Machine-learning estimates, not calculations

Task: estimate the estimated r2SCAN+rVV10 result for the cubic hafnium dodecaboride (100)/C15 YNi$_2$(100) interface.
Answer: work of separation 5.2 J/m2